LaMoO3 [P-31m], (2-1-11) surface by ML-DFT (PBEsol) => ionization potential 3.52 eV
ZnNi4O5 [Pnnm, #58], (001)-oriented surface by ML-r2SCAN+U => ionization potential 5.00 eV
K8Ta3Tl4VTe16 [P-1, #2], (010)-oriented surface by ML-r2SCAN+rVV10 => ionization potential 4.42 eV
CsLuMgTe3 [Cmcm, #63], (130)-oriented surface by ML-r2SCAN+rVV10 => ionization potential 4.73 eV
CdBeS2 [I-42d, #122], (001)-oriented surface by ML-r2SCAN+rVV10 => ionization potential 6.30 eV
C18H8B2N4S4 [P-1, #2], (110)-oriented surface by ML-r2SCAN meta-GGA => ionization potential 5.47 eV
BaSrSc2O5 [P4/mmm], (110) surface by ML-r2SCAN meta-GGA => ionization potential 4.61 eV
Li2Bi4O7 [P-1, #2], (001)-oriented surface by ML-r2SCAN+rVV10 => ionization potential 5.07 eV
CsIn3Sb2Te2 [P-4m2], (001) surface by ML-r2SCAN+rVV10 => ionization potential 2.10 eV
CoScO3 [Pnma], (121) surface by ML-r2SCAN+U+rVV10 => ionization potential 6.23 eV
Na3AgO12 [R3m, #160], (11-23)-oriented surface by ML-r2SCAN+rVV10 => ionization potential 5.44 eV
Sr4P2O [P3m1], (10-10) surface by ML-r2SCAN meta-GGA => ionization potential 2.87 eV
Bi3In3Mo2Se13 [P312, #149], (0001)-oriented surface by ML-r2SCAN+rVV10 => ionization potential 5.54 eV
BiCu2SbS4 [Pmc21], (010) surface by ML-r2SCAN+rVV10 => ionization potential 5.08 eV
BaV2TeO8 [C2/m, #12], (20-1)-oriented surface by ML-r2SCAN meta-GGA => ionization potential 6.36 eV
Tl2ThS3 [P21/m, #11], (20-1)-oriented surface by ML-r2SCAN+rVV10 => ionization potential 5.01 eV
half-Heusler ZrRhBi, (110)-oriented surface by ML-r2SCAN meta-GGA => ionization potential 4.00 eV
Tl3InS4Br4 [P21], (20-1) surface by ML-r2SCAN+rVV10 => ionization potential 6.02 eV
Lu3Sb3Te2S7 [R-3, #148], (11-20)-oriented surface by ML-r2SCAN+rVV10 => ionization potential 5.29 eV
SrCa2N2 [C2/m, #12], (112)-oriented surface by ML-DFT (PBEsol) => ionization potential 2.32 eV
NaBiTe2 [C2/c, #15], (110)-oriented surface by ML-r2SCAN+rVV10 => ionization potential 4.64 eV
In4CO4 [P-4m2, #115], (110)-oriented surface by ML-r2SCAN+rVV10 => ionization potential 5.39 eV
Sm4B4Se9S3 [Pna21], (110) surface by ML-r2SCAN+rVV10 (remark: 4f levels left out) => ionization potential 5.67 eV
Co2MnO4 [C2/c, #15], (010)-oriented surface by ML-r2SCAN+U => ionization potential 5.25 eV
AgBiP2Se6 [R-3, #148], (01-18)-oriented surface by ML-r2SCAN+rVV10 => ionization potential 5.61 eV
ordered CaHg0.5Zn0.5S2 [I-42m, #121], (001)-oriented surface by ML-r2SCAN meta-GGA => ionization potential 6.12 eV
TlRuI3 [Pnma], (001) surface by ML-r2SCAN+rVV10 => ionization potential 4.73 eV
ordered CdTe0.8S0.2 [R3m, #160], (11-20)-oriented surface by ML-r2SCAN meta-GGA => ionization potential 5.64 eV
Cs3RbPtTe [P21/m, #11], (101)-oriented surface by ML-r2SCAN+rVV10 => ionization potential 2.46 eV
Sr2Ca4SiSN6 [P21, #4], (001)-oriented surface by ML-r2SCAN meta-GGA => ionization potential 2.02 eV
MgTiN2 [Fd-3m, #227], (110)-oriented surface by ML-r2SCAN meta-GGA => ionization potential 4.34 eV
Ag3AlS3 [P21/c, #14], (001)-oriented surface by ML-r2SCAN+rVV10 => ionization potential 5.78 eV